Machine-learning estimates, not calculations

NiAl(110) on ZrO2(−111) (baddeleyite structure) by ML-r2SCAN+rVV10 (remark: this method failed a lab check: a work of adhesion's change between two substrates) => work of separation (WoS) 1.01 J m⁻²
MnSb(10-10) on top of ScAlN2(110) [wurtzite (10-10)] by ML-r2SCAN+rVV10 (remark: this method failed a lab check: work of separation) => work of interfacial separation 1.17 J m⁻²
GaAs(110) on top of InGaAs2(112) [zincblende (110)] by ML-r2SCAN+rVV10 => work of interfacial separation 1.61 J m⁻²
Hf2Si(001) on top of TmIn3(110) by ML-r2SCAN+rVV10 => work of interfacial separation 2.88 J m⁻²
Ni(111) on HfC(001) (rock salt structure) by ML-r2SCAN+rVV10 (remark: this method has passed no lab check, and failed one on pairs that react) => work of separation (WoS) 3.12 J m⁻²
Ru7B3(0001) on top of Cs2TeCl6(111) by ML-r2SCAN+rVV10 (remark: this method failed a lab check: work of separation) => work of interfacial separation 1.24 J m⁻²
Co2Si(100) on top of Sn(101) by ML-r2SCAN+rVV10 => work of interfacial separation 3.21 J m⁻²
PdHg(101) on top of Sc5Ge3(0001) by ML-r2SCAN+rVV10 => work of interfacial separation 2.57 J m⁻²